Surrogate-model predictions

compound  space group  system  method  result
BN  F-43m  nearest-neighbor pair of W replacing a B atom and Li in place of one B atom  ML-estimated HSE06  neutral binding energy 7.35 eV
bulk 2H-MoS2  -  Sr_Mo substitution paired with yttrium replacing a molybdenum atom  estimated HSE06  energy released by the reaction Sr_Mo(-1) + Y_Mo(-1) → Sr_Mo–Y_Mo(-2) 0.44 eV
monoclinic ZrO2  P21/c  V_Zr vacancy beside substitutional C on the O sublattice  surrogate HSE06  binding energy of the -2 complex 3.85 eV
4H-SiC  P63mc  Se on Si's site next to vanadium (V, which isn't a vacancy) on Si's site  ML-HSE06  pairing energy (isolated defects minus complex) for Fermi energy at the valence band edge -0.76 eV
silicon  -  Ni_i defect directly beside one Si atom in an interstitial position  ML-predicted HSE06  binding energy for Ni_i(0) + Si_i(+2) → Ni_i–Si_i(+2) 0.45 eV
α-quartz SiO2  -  Al on Si's site next to N on O's site  surrogate HSE06  complex binding energy, Al_Si(0) + N_O(0) → Al_Si–N_O(0) 1.55 eV
cubic Sc2O3  Ia-3  complex of hafnium at a scandium site and the oxygen vacancy  ML-estimated HSE06  binding energy (positive if they attract) (Hf_Sc(-1) + v_O(0) → Hf_Sc–v_O(-1)) 0.53 eV
InGaZnO4  P2/m  Si on Ga's site next to a vacancy of Zn, an ordered alloy  ML-estimated HSE06  binding energy for E_F pinned at the valence band's top -0.04 eV
bixbyite In2O3  -  C on O's site next to Sb on In's site  estimated HSE06  binding energy with pair and constituents neutral 1.06 eV
cubic Y2O3  -  Ni on Y's site next to Ti on Y's site  ML-predicted HSE06  complex binding energy, Ni_Y(-1) + Ti_Y(+1) → Ni_Y–Ti_Y(0) 0.58 eV
HfZrO4  Pc  Ba_Hf-W_Hf pair, an ordered alloy  ML-HSE06  binding energy (positive if they attract) (Ba_Hf(-2) + W_Hf(+1) → Ba_Hf–W_Hf(-1)) 0.59 eV
θ-Al2O3  -  Mo on Al's site next to Sc on Al's site  estimated HSE06  binding energy (positive if they attract) (Mo_Al(+3) + Sc_Al(0) → Mo_Al–Sc_Al(+3)) 0.01 eV
β-Ga2O3  -  Br on O's site next to Ti on Ga's site  ML-HSE06  binding energy (positive if they attract) (Br_O(+1) + Ti_Ga(0) → Br_O–Ti_Ga(+1)) -0.04 eV
zinc-blende GaAs  F-43m  Ba in place of one Ga atom beside an Al atom occupying a Ga site  ML-predicted HSE06  binding energy evaluated at the valence band's top 0.18 eV
monoclinic HfO2  P21/c  S on O's site next to interstitial K  ML-predicted HSE06  complex binding energy with E_F at mid-gap 0.16 eV
C  Fd-3m  Be on C's site next to vanadium (V, which isn't a vacancy) on C's site  ML-predicted HSE06  binding energy Eb (energy released on pairing) for Be_C′′ + vanadium_C• → (Be_C–vanadium_C)′ 3.49 eV